Machine-learning estimates, not calculations

Pm-3m CuAu3(100)/Cmme Pb2OClF(010) stack / ML-predicted r2SCAN+rVV10 (remark: this method failed a lab check: work of separation) / work of separation 0.7 J/m²